compound, space group, system, theory, remark, result
Mg(0001) in contact with corundum-structured Al2O3(01−12), -, -, ML-r²SCAN+rVV10, this method failed a lab check, W_sep 0.94 J m-2
orthorhombic K3ZnSnGe5P7(011), "Fmmm, #69", -, ML-RPBE, -, RPBE adsorption energy of CO -0.19 eV
tetragonal SrZnIn2Sb(100), "I4mm, #107", -, ML-r2SCAN, -, electron work function 3.70 eV
orthorhombic In2GeTe4, "P212121, #19", -, ML-r²SCAN+rVV10, -, B0 19.9 GPa
NbSI2 bilayer, -, -, ML-r²SCAN+rVV10, this method failed a lab check, work of separation W_sep 0.248 J m-2
Cs2NaErF6, Fm-3m, -, ML-HSE06, 4f levels left out, estimated band gap 9.22 eV
Y9CN5F6, Cm, -, ML-r2SCAN, -, estimated band gap 0.00 eV
monoclinic ScGaFeCo5, "Pm, #6", -, ML-r2SCAN, -, bare plasma frequency ωpl 3.72 eV
Cs2NbF6, P-3m1, -, ML-r²SCAN and HSE06, -, electronic dielectric constant 2.24
cubic ordered Ga0.875Al0.125P, "F-43m, #216", point defect Mg_{Ga}, ML-r²SCAN with HSE06 band edges, further charges may be stable, acceptor level (-/0) above Ev 0.05 eV
orthorhombic NiPb2(PO4)2, "Amm2, #38", -, ML-r²SCAN+U, -, estimated band gap 3.80 eV
tetragonal Zr2RhAu, "P4/mmm, #123", -, ML-r2SCAN, -, B0 156 GPa
orthorhombic ordered Zn0.5Cd0.5Se, "Pmn21, #31", point defect Se_{Cd}, ML-r²SCAN+rVV10 with HSE06 band edges, further charges may be stable, donor level (0/+) above Ev 0.39 eV
cubic LuBNi4(111), "F-43m, #216", -, ML-RPBE, -, RPBE ΔE_ads(*N) -0.53 eV
ScRu deposited on ZnO(0001), -, -, ML-r²SCAN with HSE06 band edges, this method failed a lab check, Schottky barrier Φn -0.65 eV
Ir(111) in contact with Si2N2O(110), -, -, ML-r²SCAN+rVV10, this method failed a lab check, W_sep 2.00 J m-2
cubic Mg5Cd3In2HgRh3, "Im-3, #204", -, ML-r2SCAN, -, estimated band gap 0.00 eV
monoclinic HgLu(CO3)2, "C2, #5", -, ML-r²SCAN+U, -, estimated band gap 2.68 eV
TaIr3 deposited on AlGaSb2(110), -, -, ML-r²SCAN with HSE06 band edges, this method failed a lab check, Schottky barrier Φn 0.46 eV
orthorhombic Ra3Al2As4(101), "Pnma, #62", from the bulk band edges, ML-HSE06, -, ionization energy 3.11 eV
tetragonal Ni6SbSe2(001), "I4mm, #107", -, ML-r²SCAN+rVV10, -, surface energy 0.40 J m-2
amorphous Sb29As14Ga7S31Te19, -, -, ML-r²SCAN+D3, a learned potential made the glass, energy of formation (E_form) -0.15 eV atom⁻¹
monoclinic LiUSiO5, "C2/c, #15", -, ML-r²SCAN+U, -, conduction-band effective mass 4.4 m_0
tetragonal Na3VSe4(110), "I-42d, #122", from the bulk band edges, ML-r2SCAN, -, ionization energy 4.89 eV